Estimated by a model fitted to DFT

Q: What does ML-predicted HSE06 give for substitutional Fe on the La site next to a vanadium interstitial defect in hexagonal lanthanum(III) oxide?
A: The E_bind for (Fe(La)-vanadium(i))^{•••} formed from Fe(La)^{×} + vanadium(i)^{•••} (isolated defects minus complex) is 0.98 eV.

Task: estimate the surrogate HSE06 result for substitutional N on the O site next to a Cu interstitial defect in ordered Hf0.5Zr0.5O2 [Pc] (ordered alloy structure).
Answer: E_bind for (N(O)-Cu(i))^{•••} formed from N(O)^{•} + Cu(i)^{••} (isolated defects minus complex) 0.11 eV

Q: What does estimated HSE06 give for substitutional C on the O site next to a N interstitial defect in HfSiO4 (hafnium orthosilicate) [I41/amd]?
A: The E_bind for neutral pair from neutral constituents (isolated defects minus complex) is 3.57 eV.

Task: estimate the surrogate HSE06 result for a vacant P site next to a Ni interstitial defect in zinc-blende gallium(III) phosphide [F-43m].
Answer: E_bind for (Va(P)-Ni(i))′ formed from Va(P)′ + Ni(i)^{×} (isolated defects minus complex) 1.28 eV

Q: What does estimated HSE06 give for Ti on Ge's site next to interstitial O in diamond-cubic Ge [Fd-3m]?
A: The E_bind for Fermi level in the middle of the gap (isolated defects minus complex) is 0.57 eV.

Task: estimate the surrogate HSE06 result for substitutional Re on the In site next to a Co interstitial defect in InGaZnO4 (indium gallium zinc oxide) [P2/m] (ordered alloy structure).
Answer: E_bind for (Re(In)-Co(i))^{•••••} formed from Re(In)^{•••} + Co(i)^{••} (isolated defects minus complex) -1.53 eV

Q: What does ML-predicted HSE06 give for substitutional Lu on the Hf site next to substitutional Sr on the Hf site in HfO2 (hafnium dioxide) [Pca21]?
A: The E_bind for neutral pair from neutral constituents (isolated defects minus complex) is 0.54 eV.

Task: estimate the estimated HSE06 result for substitutional C on the O site next to a vacant O site in θ-aluminium oxide.
Answer: E_bind for neutral pair from neutral constituents (isolated defects minus complex) 1.32 eV

Task: estimate the surrogate HSE06 result for a vacant S site next to the Mo self-interstitial in 2H-molybdenum(IV) sulfide.
Answer: E_bind for Fermi level in the middle of the gap (isolated defects minus complex) 2.54 eV

Task: estimate the estimated HSE06 result for substitutional Be on the C site next to a Cu interstitial defect in 4H-carborundum.
Answer: E_bind for (Be(C)-Cu(i))′ formed from Be(C)′′ + Cu(i)^{•} (isolated defects minus complex) 2.04 eV

Q: What does estimated HSE06 give for substitutional Y on the Ge site next to substitutional Zr on the Ge site in alpha-quartz germanium oxide [P3121]?
A: The E_bind for neutral pair from neutral constituents (isolated defects minus complex) is 0.45 eV.

Q: What does ML-HSE06 give for substitutional Mo on the Ga site next to substitutional Sn on the In site in CuAu-type In0.5Ga0.5As (ordered alloy structure)?
A: The E_bind for Fermi level at the valence band maximum (isolated defects minus complex) is -0.25 eV.

Q: What does estimated HSE06 give for substitutional Li on the Zn site next to a vacant Zn site in zinc-blende ZnTe?
A: The E_bind for (Li(Zn)-Va(Zn))′ formed from Li(Zn)′ + Va(Zn)^{×} (isolated defects minus complex) is 0.25 eV.

Task: estimate the ML-predicted HSE06 result for substitutional Cd on the Ge site next to the Ge self-interstitial in zinc-blende Si0.5Ge0.5 (ordered alloy structure).
Answer: E_bind for neutral pair from neutral constituents (isolated defects minus complex) 2.33 eV

Q: What does surrogate HSE06 give for substitutional F on the N site next to substitutional In on the B site in hexagonal boron nitride?
A: The E_bind for neutral pair from neutral constituents (isolated defects minus complex) is 3.34 eV.

Q: What does ML-predicted HSE06 give for As on W's site next to Sb on W's site in 2H-WS2 [P63/mmc]?
A: The E_bind for (As(W)-Sb(W))′ formed from As(W)^{×} + Sb(W)′ (isolated defects minus complex) is 0 eV.

Q: What does ML-estimated HSE06 give for substitutional Cd on the Si site next to substitutional Lu on the Si site in alpha-quartz silicon dioxide [P3221]?
A: The E_bind for (Cd(Si)-Lu(Si))^{•} formed from Cd(Si)^{×} + Lu(Si)^{•} (isolated defects minus complex) is 2.03 eV.

Task: estimate the ML-HSE06 result for Ge on a lattice site next to P on a lattice site in elemental silicon-I.
Answer: E_bind for (Ge(Si)-P(Si))^{•} formed from Ge(Si)^{×} + P(Si)^{•} (isolated defects minus complex) -0.01 eV

Q: What does surrogate HSE06 give for substitutional B on the La site next to substitutional Li on the La site in rhombohedral perovskite lanthanum aluminum oxide?
A: The E_bind for (B(La)-Li(La))^{••} formed from B(La)^{•} + Li(La)^{•} (isolated defects minus complex) is 1.14 eV.

Task: estimate the ML-HSE06 result for substitutional Mg on the Ga site next to substitutional Y on the Ga site in hexagonal gallium(III) nitride.
Answer: E_bind for (Mg(Ga)-Y(Ga))^{×} formed from Mg(Ga)^{×} + Y(Ga)^{×} (isolated defects minus complex) 0.08 eV

Task: estimate the ML-predicted HSE06 result for Br on As's site next to N on As's site in zinc-blende GaAs [F-43m].
Answer: E_bind for (Br(As)-N(As))^{×} formed from Br(As)^{×} + N(As)^{×} (isolated defects minus complex) 0.3 eV

Q: What does ML-predicted HSE06 give for substitutional Ga on the Cd site next to substitutional Ge on the Cd site in sphalerite-type cadmium(II) telluride?
A: The E_bind for neutral pair from neutral constituents (isolated defects minus complex) is 0.17 eV.

Q: What does ML-predicted HSE06 give for substitutional Nb on the Ga site next to a H interstitial defect in monoclinic gallia?
A: The E_bind for neutral pair from neutral constituents (isolated defects minus complex) is 0.12 eV.

Task: estimate the ML-estimated HSE06 result for Cu on Zr's site next to Ta on Zr's site in monoclinic ZrO2 [P21/c].
Answer: E_bind for (Cu(Zr)-Ta(Zr))^{•} formed from Cu(Zr)^{×} + Ta(Zr)^{•} (isolated defects minus complex) 0.21 eV

Task: estimate the estimated HSE06 result for substitutional F on the O site next to a Be interstitial defect in rutile stannic oxide.
Answer: E_bind for (F(O)-Be(i))^{•••} formed from F(O)^{•} + Be(i)^{••} (isolated defects minus complex) -0.74 eV

Task: estimate the estimated HSE06 result for a vacant Si site next to a Cr interstitial defect in sinoite (disilicon dinitride oxide).
Answer: E_bind for Fermi level at the conduction band minimum (isolated defects minus complex) 1.21 eV

Q: What does ML-HSE06 give for Lu on In's site next to interstitial Mn in zinc-blende InP [F-43m]?
A: The E_bind for neutral pair from neutral constituents (isolated defects minus complex) is 0.16 eV.

Q: What does surrogate HSE06 give for substitutional Sr on the In site next to a vacant In site in c-indium sesquioxide?
A: The E_bind for (Sr(In)-Va(In))′ formed from Sr(In)′ + Va(In)^{×} (isolated defects minus complex) is 0.91 eV.

Task: estimate the ML-estimated HSE06 result for Ca on Mg's site next to O on Mg's site in MgO [Fm-3m].
Answer: E_bind for neutral pair from neutral constituents (isolated defects minus complex) 0.67 eV

Task: estimate the estimated HSE06 result for substitutional Re on the Ti site next to a Ni interstitial defect in rutile (titania).
Answer: E_bind for Fermi level in the middle of the gap (isolated defects minus complex) -0.22 eV

Task: estimate the surrogate HSE06 result for substitutional Ga on the Ca site next to substitutional Y on the Ca site in α-calcium difluoride.
Answer: E_bind for neutral pair from neutral constituents (isolated defects minus complex) 2.53 eV